Values estimated by a neural network.

Compound  Symmetry  System  Method  Remark  Result
β-Al$_{1.25}$Ga$_{0.75}$O$_3$/β-Al$_{0.75}$Ga$_{1.25}$O$_3$ heterojunction (substrate: β-Al$_{0.5}$In$_{0.25}$Ga$_{1.25}$O$_3$(010))  -  -  an ML model of a dielectric-dependent hybrid+SOC  this method failed a lab check  conduction band lineup (β-Al$_{0.75}$Ga$_{1.25}$O$_3$ measured from β-Al$_{1.25}$Ga$_{0.75}$O$_3$) -0.52 eV
La2Si2O7  C2/m  Ta on La's site  ML-HSE06 hybrid DFT  further charges may be stable  (0/-) charge transition level above the VBM 5.83 eV
Fr$_2$TlYF$_6$  Fm$\bar{3}$m, No. 225  -  ML-r2SCAN+U and HSE06  -  static ε$_r$ 12.7
Sn(100) on Li2SiO3(100) (lithium metasilicate structure)  -  -  ML-r2SCAN+rVV10 with HSE06 band edges  -  electron Schottky barrier 3.72 eV
amorphous Si48Ge45B7 oxide  -  -  ML-r2SCAN meta-GGA  a learned potential made the glass  dielectric constant κ (static) 4.49
NbB(111) with a Pd(111) overlayer  -  -  ML-r2SCAN+rVV10  this method failed a lab check  ideal work of separation 4.52 J/m2
Sc$_3$In deposited on AlAs(110)  -  -  ML-r2SCAN meta-GGA  -  interfacial energy γ -0.72 J/m2
TiMo$_6$N$_5$  P4mm, No. 99  -  ML-r2SCAN meta-GGA  without LO-TO splitting  maximum zone-center phonon frequency (no LO-TO splitting) 622 1/cm